These calculated values have been blurred a little, so none is exact

4H-carborundum, P_Si–V_C complex; approximate DFT-HSE06; association energy (P_Si^{+} + V_C^{0} -> (P_Si–V_C)^{+}, > 0 is attractive) 1.25 eV
alpha-stannous oxide (space group #129), N_O–H_i complex; approximate DFT-HSE06; association energy (N_O^{-} + H_i^{+} -> (N_O–H_i)^{0}, > 0 is attractive) 0.77 eV
alpha-quartz GeO2 (space group P3121), N on O's site next to interstitial H; approximate DFT-HSE06; association energy (N_O^{-} + H_i^{+} -> (N_O–H_i)^{0}, > 0 is attractive) 3.15 eV
HfO2 (space group Pca21), Y on Hf's site next to interstitial H; approximate DFT-HSE06; association energy (n-type limit, EF = Ec, > 0 is attractive) 0.17 eV
GaAs (gallium(III) arsenide), Ga_As–Si_As complex; approximate DFT-HSE06; association energy (Ga_As^{0} + Si_As^{-} -> (Ga_As–Si_As)^{-}, > 0 is attractive) 0.16 eV
Si (elemental silicon), N_Si–Zn_Si complex; approximate DFT-HSE06; charge-state transition level (0/-) referenced to the VBM 0.42 eV
alpha-aluminium oxide (space group #167), Ca_Al–V_O complex; approximate DFT-HSE06; charge-state transition level (0/-) referenced to the VBM 4.83 eV
GaN (gallium(III) nitride), B_Ga–N_i complex; approximate DFT-HSE06; association energy (B_Ga^{0} + N_i^{+} -> (B_Ga–N_i)^{+}, > 0 is attractive) 1.18 eV
anatase titania (space group #141), Y_Ti–Y_Ti complex; approximate DFT-HSE06; association energy (n-type limit, EF = Ec, > 0 is attractive) -0.09 eV
bixbyite scandium(III) oxide, diffusion of O-site C via O vacancies, q=0; approximate DFT-HSE06; migration barrier for 3D percolation 2.56 eV
zircon-type hafnium orthosilicate, Al_Si–F_O complex; approximate DFT-HSE06 (remark: Al_Si–F_O(-2) has rearranged away from the named sites; the host may rearrange around Al_Si–F_O(-2)); charge-state transition level (0/2-) referenced to the VBM 6.12 eV
MoS2 (space group P63/mmc), N migration by the vacancy mechanism, bulk 2H, on S's site, paired with a vacancy of S, charge -1, unpaired electrons: 2; approximate DFT-r2SCAN; E_mig within the (0 0 1) plane 2.58 eV
zircon-type ZrSiO4, B_i migration, q=-1; approximate DFT-r2SCAN; migration barrier for 3D percolation 1.36 eV
InGaZnO4 (indium gallium zinc oxide) (space group #10), Al_Zn–F_O complex, an ordered alloy; approximate DFT-HSE06; association energy (Al_Zn^{+} + F_O^{+} -> (Al_Zn–F_O)^{2+}, > 0 is attractive) -0.21 eV
Ge (germanium), C_Ge–C_Ge complex; approximate DFT-HSE06; charge-state transition level (0/-) referenced to the VBM 0.83 eV
wurtzite AlN (space group P63mc), B on Al's site next to a vacancy of Al; approximate DFT-HSE06 (remark: B_Al–v_Al can rearrange into a lower defect); charge-state transition level (-/2-) referenced to the VBM 2.18 eV